Machine-learning estimates, not calculations

As on the Al sublattice as a nearest neighbour of a single Fe atom replacing Al in wurtzite AlN in P63mc was studied in estimated HSE06, where its neutral complex dissociation energy equals 0.65 eV. Within surrogate HSE06, a single Li atom replacing Al and a single Li atom replacing Al side by side in α-Al2O3 is found to have a fixed-charge binding energy for Li_Al(0) + Li_Al(0) → Li_Al–Li_Al(0) of 1.42 eV. Within ML-predicted HSE06, an interstitial Mn atom adjacent to a single Fe atom replacing Hf in HfZrO4 in Pc (an ordered alloy) is found to have a fixed-charge binding energy for Fe_Hf(-2) + Mn_i(0) → Fe_Hf–Mn_i(-2) of 0.79 eV. Substitutional Sr on the Ga site adjacent to the Si-on-Ga substitution in zinc-blende GaP was studied in estimated HSE06 (remark: shallow levels aren't counted), where its +1/0 level, VBM-referenced equals 0.03 eV. Nb migration by the interstitial mechanism in ZrO2 in P21/c (monoclinic, charge +5) was studied in ML-estimated HSE06, where its migration barrier equals 2.12 eV. Within ML-HSE06, a Lu atom occupying a Ge site paired with Ti on the Ge site in rutile GeO2 (remark: shallow levels aren't counted) is found to have a distance of the +1/0 level below the conduction band of 3.51 eV. A fluorine interstitial paired with interstitial sodium in zinc-blende SiGe (an ordered alloy) was studied in ML-estimated HSE06, where its fixed-charge binding energy (q = +2) equals -0.04 eV. Within ML-predicted HSE06, substitutional La on the Hf sublattice next to a Be atom at an interstitial site in baddeleyite-type HfO2 is found to have a neutral complex dissociation energy of 3.59 eV.